{"compound": "Co1 Cr1 O12 Te4", "space_group": "P1", "method": "ML-r²SCAN+U", "electron DOS effective mass [m_0]": 6}
{"compound": "F8 Ni1 Zn2", "space_group": "C2/m", "method": "ML-DFT (r2SCAN)", "elastic anisotropy index Aᵁ": 3}
{"compound": "Al3 Ni1 Ti4 Y2", "space_group": "P-6m2", "method": "ML-DFT (r2SCAN)", "mean ε2 over 800–2500 nm (interband only, no Drude term)": 34}
{"compound": "H2 In1 O4 Y1", "space_group": "C2/c", "method": "ML-DFT (r2SCAN)", "frequency of the strongest IR mode [cm⁻¹]": 1706}
{"compound": "Cr1 S3 Tl3", "space_group": "P21/m", "method": "ML-r²SCAN+rVV10", "energy offset of the next same-spin conduction band [eV]": 0.2}
{"compound": "F17 Nb1 Sr4 Zr1", "space_group": "P21/m", "method": "ML-hybrid DFT (HSE06)", "birefringence": 0.02}
{"compound": "Pd5 Rh1 Se12", "space_group": "C2/m", "method": "ML-r²SCAN+rVV10", "mean ε2 over 800–2500 nm (interband only, no Drude term)": 26}
{"compound": "ordered Mg0.5Zn0.5Se (0001) surface", "space_group": "R3m", "system": "from the bulk band edges", "method": "ML-hybrid DFT (HSE06)", "conduction band minimum below the vacuum level [eV]": 4.1}